Machine-learning estimates, not calculations

Compound; Theory; Remark; Work of separation [J/m²]
Cmcm BaPd (010) on top of I4/mcm Co2B (110); surrogate r2SCAN+rVV10; -; 2.05
I4/mcm Ta2B (001) on top of I4/mmm VNi3 (101); surrogate r2SCAN+rVV10; -; 5.25
Pm-3m LaMg (111) on top of Pm-3m TbZn (111); surrogate r2SCAN+rVV10; -; 2.11
Fm-3m Co2FeAl(110) on I4/mmm ZrAl3(101); surrogate r2SCAN+rVV10; -; 3.35
P63/mmc InSe (0001) on top of P-31m CdAs2O6 (10-10); surrogate r2SCAN+rVV10; -; 0.32
I4/mcm Zr2Ni (110) on top of P63/mmc Nb2AlC (0001); surrogate r2SCAN+rVV10; -; 4.37
P63/mmc Zr2InN (0001) on top of F-43m GaSb (110); surrogate r2SCAN+rVV10; this method failed a lab check: work of separation; 2.64
Pm-3m TiTc(110) on F-43m YNiBi(100); surrogate r2SCAN+rVV10; this method failed a lab check: work of separation; 2.61